Surrogate-model predictions for possibly hypothetical materials

crystal & space group & method & maximum shear piezoelectric coefficient d [pC/N] \\
\hline
Mg$_{4}$MnSe$_{5}$ & #8 & ML-r²SCAN+rVV10 and r²SCAN & 11.4 \\
Hg$_{2}$GeMoSe$_{5}$S & #186 & ML-r²SCAN & 4.8 \\
NH$_{4}$V(NH$_{3}$)O(TlO$_{4}$) & #4 & ML-r²SCAN+U+rVV10 and HSE06 & 13.4 \\
Nd2Be2SiO7 & P-421m & ML-r²SCAN & 4.7 \\
Al$_{2}$AsP & #115 & ML-r²SCAN & 0.55 \\
Ba$_{4}$Tm$_{6}$O$_{13}$ & #45 & ML-r²SCAN & 5.8 \\
Al7BN8 & Cm & ML-r²SCAN & 6.3 \\
ZnBeTe$_{2}$ & #8 & ML-r²SCAN & 3.10 \\
Ag3NbS2Se2 & Cmm2 & ML-r²SCAN+rVV10 and r²SCAN & 8.1 \\
Li$_{2}$VSiSe$_{4}$ & #121 & ML-r²SCAN & 8.5 \\
BaZn$_{3}$FeGaO$_{7}$ & #117 & ML-r²SCAN & 19.3 \\
BaZn$_{3}$ScGaS$_{7}$ & #186 & ML-r²SCAN & 6.4 \\
CuAu$_{2}$(SO$_{4}$)$_{4}$ & #43 & ML-r²SCAN & 6.9 \\
MgTe$_{4}$As$_{4}$Rh$_{2}$N$_{2}$ & #1 & ML-r²SCAN+rVV10 and r²SCAN & 14.9 \\
LaScSi$_{2}$O$_{7}$ & #5 & ML-r²SCAN & 14.0 \\
K$_{3}$AlGeO$_{5}$ & #33 & ML-r²SCAN & 11.5 \\
SnGe$_{4}$O$_{9}$ & #5 & ML-r²SCAN & 51 \\
Na$_{3}$VO$_{3}$S & #161 & ML-r²SCAN & 4.8 \\
NaZn$_{2}$AlS$_{4}$ & #121 & ML-r²SCAN & 10.0 \\
Y$_{3}$GeCrS$_{7}$ & #173 & ML-r²SCAN and HSE06 & 24.5 \\
Li$_{2}$Al$_{2}$SeS$_{3}$ & #5 & ML-r²SCAN and HSE06 & 9.3 \\
Zn2BPN4 & I-4 & ML-r²SCAN & 3.08 \\
MgV$_{3}$Zn$_{3}$Sn$_{3}$S$_{13}$ & #1 & ML-r²SCAN and HSE06 & 8.8 \\
BaZnTeS & #160 & ML-r²SCAN+rVV10 and r²SCAN & 15.0 \\
Li$_{5}$SiP$_{3}$ & #9 & ML-r²SCAN & 8.3 \\
DyTlTe$_{2}$ & #113 & ML-r²SCAN+rVV10 and r²SCAN & 17.0 \\
KGeAs & P63mc & ML-r²SCAN+rVV10 and r²SCAN & 5.5 \\
Sr$_{3}$HfV$_{3}$Zn$_{9}$O$_{29}$ & #1 & ML-r²SCAN+U and HSE06 & 20.5 \\
ScAl3P4 & Cm & ML-r²SCAN & 3.31 \\
CsCuAl$_{2}$S$_{4}$ & #46 & ML-r²SCAN & 7.9 \\
Sr$_{4}$Ge$_{4}$O$_{11}$ & #6 & ML-r²SCAN+U and HSE06 & 7.8 \\